- YInSe3 (space group R3m): ML-r²SCAN+rVV10 universal anisotropy index 1.31
- ordered Ba0.25Sr0.75GeSe2 (space group P1): ML-r²SCAN+rVV10 universal anisotropy index 0.99
- Ca2La3Al5 (space group Cmc2_1): ML-DFT-r2SCAN universal anisotropy index 0.52
- Ba2WO5 (space group Pnma): ML-DFT-r2SCAN universal anisotropy index 0.262
- Sc2InSb (space group R3m): ML-DFT-r2SCAN universal anisotropy index 1.43
- LaIr2Ge (space group I4_1/amd): ML-DFT-r2SCAN universal anisotropy index 0.191
- ScIr2RuC (space group P4/mmm): ML-DFT-r2SCAN universal anisotropy index 0.33
- Sc4O5 (space group I4/m): ML-DFT-r2SCAN universal anisotropy index 0.173
- Ag2Zn2Sn (space group P6_3/mmc): ML-DFT-r2SCAN universal anisotropy index 0.98
- Ca6Mg5Y (space group Cmmm): ML-DFT-r2SCAN universal anisotropy index 3.7
- V4CuAuC2 (space group P-6m2): ML-DFT-r2SCAN universal anisotropy index 0.176
- YCuAu (space group C2/m): ML-DFT-r2SCAN universal anisotropy index 0.97
- Hf2SbPt3Cu4 (space group P-4m2): ML-DFT-r2SCAN universal anisotropy index 1.80
- LiMgAsO4 (space group Pnma): ML-r²SCAN+U universal anisotropy index 0.164
- MnV2O7 (space group P-1): ML-r²SCAN+U universal anisotropy index 2.12
- La2Pd4GeP3 (space group P-4m2): ML-DFT-r2SCAN universal anisotropy index 0.241
- La3Zr2MoN6 (space group C2/m): ML-DFT-r2SCAN universal anisotropy index 0.099
- Al2RhPt (space group Fm-3m): ML-DFT-r2SCAN universal anisotropy index 12.1
- Ac2HfPo2B2N4 (space group Cmmm): ML-DFT-r2SCAN universal anisotropy index 3.1
- Sr4Pt2Au (space group R-3m): ML-DFT-r2SCAN universal anisotropy index 0.247
- ZrRh3N2 (space group P6/mmm): ML-DFT-r2SCAN universal anisotropy index 0.38
- ZnMn2K4 (space group Fd-3m): ML-r²SCAN+rVV10 universal anisotropy index 0.71
- BaNiPb (space group Pnma): ML-DFT-r2SCAN universal anisotropy index 0.73
- MgCu6Zn5 (space group C2/m): ML-DFT-r2SCAN universal anisotropy index 10.2
- AlZn3Pt3Au5 (space group P2/m): ML-DFT-r2SCAN universal anisotropy index 0.95
- TeI (space group Cm): ML-r²SCAN+rVV10 universal anisotropy index 1.65
- Sc4Ag3Ni (space group P4/mmm): ML-DFT-r2SCAN universal anisotropy index 0.44
- K6Th14MgTl18 (space group Aea2): ML-DFT-r2SCAN universal anisotropy index 0.32
- CuY3B2 (space group P6/mmm): ML-DFT-r2SCAN universal anisotropy index 0.62
- K2LaTa2O7 (space group I4/mmm): ML-DFT-r2SCAN universal anisotropy index 1.75
- La4SbPS2 (space group P2/m): ML-DFT-r2SCAN universal anisotropy index 1.23
- MgPd6Te2 (space group P-62m): ML-DFT-r2SCAN universal anisotropy index 1.47